Machine-learning estimates, not calculations

ML-estimated r²SCAN+rVV10 run on Ba5Sb4(100) with a CuAu3(100) overlayer (remark: this method failed a lab check: work of separation) finished: interface separation energy = 1.96 J m⁻²
ML-estimated r²SCAN+rVV10 run on Cu6Sn5(001) with a SrTl(110) overlayer finished: interface separation energy = 1.61 J m⁻²
ML-estimated r²SCAN+rVV10 run on Ti5Si4(001) with an AuSn4(010) overlayer finished: interface separation energy = 2.36 J m⁻²
ML-estimated r²SCAN+rVV10 run on R-3m La2GeI2(0001) on I4/mmm Bi2O2Se(101) finished: interface separation energy = 0.26 J m⁻²
ML-estimated r²SCAN+rVV10 run on Pm-3m ThRh3(111) on I41/amd BaCu2O2(100) (remark: this method failed a lab check: work of separation) finished: interface separation energy = 2.02 J m⁻²
ML-estimated r²SCAN+rVV10 run on Li2PdO2(001) with an AlTi4N3(0001) overlayer (remark: this method failed a lab check: work of separation) finished: interface separation energy = 4.32 J m⁻²
ML-estimated r²SCAN+rVV10 run on SiC(100) (F-43m) with a SnF3(100) overlayer finished: interface separation energy = 3.17 J m⁻²
ML-estimated r²SCAN+rVV10 run on Pt(100) with a PdGa(110) overlayer finished: interface separation energy = 4.41 J m⁻²
ML-estimated r²SCAN+rVV10 run on P6/mmm ZrB2(10-11) on P63/mmc Nb4AlC3(0001) finished: interface separation energy = 4.24 J m⁻²
ML-estimated r²SCAN+rVV10 run on LaSF(101) with a TiGa3(112) overlayer (remark: this method failed a lab check: work of separation) finished: interface separation energy = 0.95 J m⁻²
ML-estimated r²SCAN+rVV10 run on P-3m1 TiTe2(0001) on F-43m BN(111)B (remark: this method failed a lab check: work of separation) finished: interface separation energy = 0.67 J m⁻²
ML-estimated r²SCAN+rVV10 run on tetragonal GeO2(100) with a Mo2N(101) overlayer (remark: this method failed a lab check: work of separation) finished: interface separation energy = 2.67 J m⁻²
ML-estimated r²SCAN+rVV10 run on P63/mmc La(0001) on P63mc CdS(11-20) (remark: this method failed a lab check: work of separation) finished: interface separation energy = 1.95 J m⁻²
ML-estimated r²SCAN+rVV10 run on Pnma LaRhO3(001) on R-3c InF3(01-12) finished: interface separation energy = 1.85 J m⁻²
ML-estimated r²SCAN+rVV10 run on BaAg5(11-21) with a monoclinic MoO2(010) overlayer finished: interface separation energy = 1.13 J m⁻²
ML-estimated r²SCAN+rVV10 run on Ta5B6(010) with a hexagonal Co(0001) overlayer finished: interface separation energy = 5.72 J m⁻²